Estimates from a network trained on simulations for known or invented materials (not simulated directly)

1. c-BN(001) covered by Tb: ML-r2SCAN specific interfacial energy 1.00 J/m²
2. Zr5Ge3 on diamond(001): ML-r2SCAN specific interfacial energy 3.64 J/m²
3. AlGaSb2(001) covered by LaH2: ML-r2SCAN specific interfacial energy -0.53 J/m²
4. SiGe(110) covered by InBi: ML-r2SCAN specific interfacial energy 0.65 J/m²
5. SrSi on GaP(110): ML-r2SCAN specific interfacial energy -0.29 J/m²
6. InGaAs2(001) covered by Al: ML-r2SCAN specific interfacial energy 0.58 J/m²
7. GaP(001) covered by ReB2: ML-r2SCAN specific interfacial energy 2.58 J/m²
8. diamond(110) covered by TiAl3: ML-r2SCAN specific interfacial energy 3.30 J/m²